Sm0.6EuAl2.4Si | ML-estimated electrical resistivity ρ | 290 μΩ cm

PrVRu4P12 | ML-estimated electrical resistivity ρ | 1300 μΩ cm

Lu2In8Rh | ML-estimated electrical resistivity ρ | 27 μΩ cm